Surrogate-model predictions

compound  functional  work of separation [J/m²]
R-3m HgIn(10-14) on Fm-3m HoTe(100)  estimated r²SCAN+rVV10  1.2